Properties predicted by machine learning for possibly hypothetical materials (not calculations):

crystal & space group & system & functional & ionization potential (IP) [eV] \\
\hline
(100) Ca$_{4}$OPSb surface & #107 & from the bulk band edges & ML-r2SCAN & 3.53 \\